Machine-learning estimates, not calculations

SiC in P63mc, Ni interstitial [+1], 4H; ML-estimated r2SCAN; rate-limiting migration barrier: 1.65 eV